Estimated by a model fitted to DFT

{"compound": "bct Pa(101) on orthorhombic MgGeN2(010)", "method": "surrogate r²SCAN+rVV10", "remark": "this method failed a lab check: work of separation", "work of separation [J/m²]": 3.43}
{"compound": "I-43d Y2C3(100) on Fm-3m ScS(100)", "method": "surrogate r²SCAN+rVV10", "work of separation [J/m²]": 1.24}
{"compound": "monoclinic Cu2SnS3(010) on rhombohedral LaAlO3(11-20)", "method": "surrogate r²SCAN+rVV10", "work of separation [J/m²]": 1.06}
{"compound": "cubic VN(100) on cubic RbI(100)", "method": "surrogate r²SCAN+rVV10", "remark": "this method failed a lab check: work of separation", "work of separation [J/m²]": 0.36}